{"formula": "Cr3F20Ga3N2Se2", "sg": "P1, #1", "xc": "ML-DD-RSH-CAM with spin-orbit coupling", "estimated bandgap energy [eV]": 5.92}
{"formula": "In2IrMg", "sg": "Cmcm, #63", "case": "neutral indium vacancy (V_In), In-rich", "xc": "ML-DFT-r2SCAN", "E_form [eV]": 1.61}
{"formula": "GeO7PbTmYb", "sg": "Fd-3m, #227", "case": "lead self-interstitial (Pb_i)", "xc": "ML-r²SCAN with HSE06 band edges", "remark": "further charges may be stable; 4f levels left out", "transition level ε(+/0) measured from the VBM [eV]": 3.02}
{"formula": "amorphous Zn0.6Dy0.4O0.87N0.22 on 4H-SiC", "xc": "ML-r²SCAN with hybrid band edges", "remark": "a learned potential made the glass; this method failed a lab check; 4f levels left out", "conduction band step from 4H-SiC to Zn0.6Dy0.4O0.87N0.22 [eV]": -1.16}
{"formula": "FeNbTi(20-1) surface", "sg": "C2/m, #12", "xc": "ML-DFT-r2SCAN", "workfunction [eV]": 3.89}
{"formula": "CaN3Zr2", "sg": "Pnma, #62", "case": "neutral nitrogen vacancy (V_N), N-rich", "xc": "ML-DFT-r2SCAN", "E_form [eV]": 3.77}
{"formula": "amorphous Al0.5Ge0.5O1.07N0.46/Si", "xc": "ML-r²SCAN with hybrid band edges", "remark": "a learned potential made the glass; this method failed a lab check", "conduction band step from Si to Al0.5Ge0.5O1.07N0.46 [eV]": 0.59}
{"formula": "SmBi2O4F", "sg": "P4/mmm", "xc": "ML-DFT-r2SCAN", "static dielectric constant ε0": 31.7}
{"formula": "AgCu4Th", "sg": "F-43m, #216", "xc": "ML-DFT-r2SCAN", "ΔHf [eV per atom]": -0.16}
{"formula": "Mo3Nb(114) surface", "sg": "Immm, #71", "xc": "ML-DFT-r2SCAN", "surface energy γ [J/m²]": 3.18}
{"formula": "LiOH(001)/Bi2OS2(001) junction", "xc": "ML-r²SCAN+rVV10 with HSE06 band edges", "valence band step from Bi2OS2 to LiOH [eV]": -1.35}
{"formula": "B2NaO5Sc", "sg": "P21/c, #14", "xc": "ML-DFT-HSE06", "electronic dielectric constant": 2.80}
{"formula": "ordered Cd0.25Zn0.75Te", "sg": "P-43m, #215", "xc": "ML-r²SCAN+rVV10", "effective mass (holes) [m_0]": 0.54}
{"formula": "Al4Y", "sg": "I4/m, #87", "xc": "ML-DFT-r2SCAN", "plasma frequency [eV]": 5.28}
{"formula": "Sc5MgSn3", "sg": "P63/mcm", "xc": "ML-DFT-r2SCAN", "ΔHf [eV per atom]": -0.62}
{"formula": "Zn2V2O7 (zinc pyrovanadate)", "sg": "C2/c, #15", "case": "substitutional silicon impurity at the vanadium site (Si_V)", "xc": "ML-DFT-HSE06", "remark": "further charges may be stable", "transition level ε(0/-) measured from the VBM [eV]": 0.98}
{"formula": "CsEuFeMo8O18", "sg": "P63mc", "xc": "ML-r²SCAN+U", "ΔHf [eV per atom]": -2.09}
{"formula": "MoO", "sg": "P63mc", "xc": "ML-DFT-HSE06", "ΔHf [eV per atom]": -1.27}
{"formula": "BaCaZr2O6", "sg": "R3", "case": "O vacancy", "xc": "ML-r²SCAN with HSE06 band edges", "remark": "further charges may be stable", "transition level ε(0/-) measured from the VBM [eV]": 5.12}
{"formula": "Au3Ir10Si3", "sg": "Pm, #6", "xc": "ML-DFT-r2SCAN", "estimated bandgap energy [eV]": 0.00}
{"formula": "Co6F2O11PoZn", "sg": "C2, #5", "case": "for T = 300 K", "xc": "ML-r²SCAN+U+rVV10", "isotopically pure lattice thermal conductivity [W m-1 K-1]": 10.9}
{"formula": "Fr2Li2P2Se6", "sg": "C2/m, #12", "xc": "ML-r²SCAN+rVV10", "ΔHf [eV per atom]": -0.91}
{"formula": "Sc2Nb2Ga3Pd3F25", "sg": "P21/c", "xc": "ML-DFT-r2SCAN", "remark": "without LO-TO splitting", "highest optical phonon frequency at Γ [1/cm]": 688}
{"formula": "amorphous Tm0.8B0.2O1.5 on 4H-SiC", "xc": "ML-r²SCAN with hybrid band edges", "remark": "a learned potential made the glass; this method failed a lab check; 4f levels left out", "conduction band step from 4H-SiC to Tm0.8B0.2O1.5 [eV]": 0.53}
{"formula": "N2Pb2Sc3(10-14) surface", "sg": "P-3m1, #164", "xc": "ML-r²SCAN+rVV10", "workfunction [eV]": 3.57}
{"formula": "junction between K0.5Ag0.5SbO3 and KTaO3 on K0.5Ag0.5TaO3(001)", "xc": "an ML model of a dielectric-dependent hybrid with spin–orbit coupling", "remark": "this method failed a lab check", "valence band step from KTaO3 to K0.5Ag0.5SbO3 [eV]": 0.62}
{"formula": "VB2(10-11) on a Ba3V2O8(0001) substrate, fit 2", "xc": "ML-r²SCAN+rVV10", "remark": "this method failed a lab check", "ideal work of separation [J/m²]": 0.46}
{"formula": "P-3m1 SrMg2Sb2(10-11) on F-43m InP(100), fit 2", "xc": "ML-r²SCAN+rVV10 with HSE06 band edges", "valence band step from InP to SrMg2Sb2 [eV]": 0.40}
{"formula": "K2Ni3Se4", "sg": "Fddd", "case": "Mn on Ni's site", "xc": "ML-DFT-HSE06", "remark": "further charges may be stable", "transition level ε(+/0) measured from the VBM [eV]": 0.34}
{"formula": "Cu2O2Rh2SeTe", "sg": "P4mm, #99", "xc": "ML-DFT-r2SCAN", "remark": "without LO-TO splitting", "highest optical phonon frequency at Γ [1/cm]": 515}
{"formula": "Al4Fe4O", "sg": "Pm, #6", "xc": "ML-DFT-r2SCAN", "plasma frequency [eV]": 2.07}
{"formula": "AlNi2O6Rb(0001) surface", "sg": "R-3, #148", "case": "from the bulk band edges", "xc": "ML-DFT-HSE06", "E_vac − E_VBM [eV]": 4.52}